Within ML-r2SCAN meta-GGA, Sn2Au9Mg [P4/mmm, #123] is found to have a predicted E_gap of 0.00 eV.

Within ML-r2SCAN+rVV10, glassy 38.4SiO2·18.5B2O3·18.5In2O3·24.7CaO (remark: a learned potential made the glass) is found to have a formation energy per atom of -2.61 eV atom⁻¹.